Estimates, from a fitted model

# ML-estimated band gap [electron volts]; ML-estimated θ_D [kelvins]; ML-estimated bulk modulus [GPa]; ML-estimated shear modulus [gigapascals]
Ba0.5Ca0.5Te: 3.30 196 35 21.0
TmMg0.4Ni0.6O3: 1.61 457 180 84
AgInO1.5S0.5: 1.81 249 90 31.0
Pr2SnO5: 4.07 392 140 59
Rb2TiTe3: 0.92 131 15 8.0
MnAlBr4: 4.37 142 12 6.9
Cs2NiSn3S8: 1.84 192 24 13.4
orthorhombic AuSBr (Pnma): 1.90 122 18 7.8
tetragonal Rb2GeHgO4 (I-42m): 3.12 209 50 16.9
CdAgPO3: 3.25 275 75 25.1
LiBSe2: 3.42 285 52 23.0
Tl2AsGaS3.2Se0.8: 2.05 161 24 11.1
Hg3AsSe4Cl: 2.15 144 29 13.4
CsLu2Ag3Te5: 1.27 152 33 16.6
Pr2Fe2S5: 0.83 293 80 35.5
AgAlGeSe4: 2.22 215 38 19.2